* HeRb₈Tl₅In₆Au (No. 2): ML-r²SCAN+rVV10 formation energy -0.24 eV/atom